Estimates, from a fitted model

# ML-estimated bulk modulus [GPa]; ML-estimated thermal conductivity [W/(m K)]; ML-estimated Debye characteristic temperature [K]
CuH₂ is 60 5.9 412
BaBRh3 is 125 17.0 244
Zr₅.₂₅Nd₀.₇Cr₀.₈₅Te₂.₂ is 100 3.53 262
Cr₀.₈Mn₀.₂Si₂ [P6₂22] is 168 8.6 778
NiMg₂Ba₂Se₂O₂ is 60 1.82 276
H6NiCl8 [Fm-3m] is 14.8 1.62 237
Zn₆Cs₂O₇ is 88 2.85 326
CoSe₂S is 81 4.36 341
Fe₁.₉₆₂P₀.₀₂₂₈O₂.₉₈Te₀.₀₂ [R-3c] is 206 8.5 573
Zn₂TiCaGeS₇ is 46.1 0.97 302
Zr0.4Ti0.6O2 is 170 3.60 620
Sm₃Te₃.₄Se₀.₆ is 51 1.00 199
Eu0.42As4Sb10.1Si1.9 is 43.7 1.20 206
TePO₅ is 55 4.62 398
MnBaF₉ is 26.4 1.15 236
Ir0.26Os0.74 is 387 79 452